Surrogate-model predictions for materials that may not exist (not simulated directly):

## TaV2/Ge (100) Schottky junction
ML-r2SCAN with HSE06 band edges results
remark: this method failed a lab check
Ec − EF at the interface: 0.55 eV

## MgGa2TeS6 (C2/c)
ML-r2SCAN+rVV10 results
modulus of rigidity: 28.8 GPa

## Rh alloyed with Ga (T = 500 K)
ML-r2SCAN meta-GGA results
free energy of solute segregation to grain boundaries: -0.33 eV

## Dy2Pd4Ag3 (Cmce)
ML-r2SCAN meta-GGA results
formation energy: -0.57 eV atom⁻¹

## Ag2CdGeTe2Se2 (C2)
ML-r2SCAN+rVV10 results
remark: without LO-TO splitting
highest Γ-point phonon frequency: 257 cm⁻¹

## monolayer MoSi2N4 on IrTe2
ML-r2SCAN+rVV10 with HSE06 band edges results
remark: this method failed a lab check
Ec − EF at the interface: 1.37 eV

## GaSbO4 (C2/c), Ga vacancy hopping, ion charge: 3, path: the easiest
ML-r2SCAN on a learned potential's paths results
migration energy ΔEm: 1.92 eV

## Ni3Sn4/AlP (001) Schottky junction
ML-r2SCAN meta-GGA results
interfacial energy γ: 1.07 J m⁻²

## AgRbCo2S4 (P-6m2)
ML-HSE06 hybrid DFT results
ion-clamped dielectric constant: 8.3

## PrZnO2 (R-3m), (10-11) surface
an ML model of the study of adsorption in HSE06 (starting from r2SCAN's structures) results
E_ads(H) from HSE06: -0.22 eV

## tetragonal PbTiO3 (100)/tetragonal ZrO2 (100) stack
ML-r2SCAN+rVV10 with HSE06 band edges results
valence band discontinuity ΔEv (positive if higher in PbTiO3): 1.29 eV

## a-Ta2O5-HfO2 (molar ratio 49.3:50.7)
ML-r2SCAN+rVV10 results
remark: a learned potential made the glass
density: 8.16 g cm⁻³

## NbTa2B3O12 (P-1)
ML-r2SCAN meta-GGA results
isotope-pure κph at T = 300 K, averaged over directions (BTE, r2SCAN): 18.8 W/(m·K)

## Sc2ZrN (P63/mmc), (0001) surface
ML-DFT-LDA results
E_surf: 1.61 J m⁻²

## Zn0.6875Mg0.3125Se0.8125Te0.1875/GaAs0.4375Sb0.5625 on InP(001)
ML-HSE06 + spin-orbit coupling results
remark: this method failed a lab check
valence band discontinuity ΔEv (positive if higher in Zn0.6875Mg0.3125Se0.8125Te0.1875): -1.31 eV

## CoRu3 (P-6m2), Ru migration by the vacancy mechanism, path: the easiest
ML-r2SCAN on a learned potential's paths results
migration energy ΔEm: 1.99 eV

## Sc4Pd7Ag6 (Im-3m)
ML-r2SCAN meta-GGA results
formation energy: -0.48 eV atom⁻¹

## Sc3Ni8Sb (R3m), neutral Sc monovacancy (VSc), Sc-rich
ML-r2SCAN meta-GGA results
formation energy E_f: 2.20 eV

## BaH2Te2O8 (P21/c), (11-3) surface
ML-r2SCAN meta-GGA results
valence band maximum below the vacuum level: 7.15 eV

## RbClO4 (P21/m)
ML-r2SCAN+rVV10 results
incompressibility: 18.9 GPa

## KMg4As2P (R-3m)
ML-r2SCAN+rVV10 results
formation energy: -0.78 eV atom⁻¹

## a-SiO2/a-HfO2 (oxide layer: 75% Ti + 25% Ba)
ML-r2SCAN meta-GGA results
remark: a learned potential made the glass; this method failed a lab check; the HfO2 is largely crystalline
ΔVt: -0.495 V

## ErTi5SiNi3 (I-4m2), Ti migration by the vacancy mechanism, path: the easiest
ML-r2SCAN on a learned potential's paths results
migration energy ΔEm: 0.67 eV

## Cs2TlCo2PCl12 (C2)
ML-HSE06 hybrid DFT results
predicted E_gap: 2.43 eV

## cubic La2Hf2O7 (110)/ferroelectric orthorhombic ZrO2 (110) stack
ML-r2SCAN+rVV10 with HSE06 band edges results
valence band discontinuity ΔEv (positive if higher in La2Hf2O7): -0.12 eV

## a-Se52S36Ge12
ML-r2SCAN+rVV10 results
remark: a learned potential made the glass
Young's modulus: 11.2 GPa

## Nb2B (I4/mcm)
ML-r2SCAN meta-GGA results
resistivity ρ at 300 K: 20.6 μΩ·cm

## Na3U3Tl4In2I18 (R3)
ML-r2SCAN+U+rVV10 results
remark: without LO-TO splitting
highest Γ-point phonon frequency: 161 cm⁻¹

## Sr8Cu4AgH3Pd5 (R-3m)
ML-r2SCAN+rVV10 results
incompressibility: 45.1 GPa

## SrCuBS4 (I4/mcm)
ML-r2SCAN+rVV10 results
predicted E_gap: 0.16 eV

## P-4m2 AlInAs2(112) [zincblende (110)] on P63/m Sr3GaN3(0001)
ML-r2SCAN+rVV10 with HSE06 band edges results
valence band discontinuity ΔEv (positive if higher in AlInAs2): 0.91 eV

## KLaGa2BiPt2 (C2), (10-1) surface
ML-r2SCAN meta-GGA results
ΔE_CO* (r2SCAN): -1.21 eV